monoclinic BaLaThCu₃Bi₄ in Cc by ML-r²SCAN => average electron effective mass 0.39 m₀
hexagonal ordered Hf₀.₅Zr₀.₅Ni₂Mg in P6̄m2 by ML-r²SCAN => estimated band gap 0.00 eV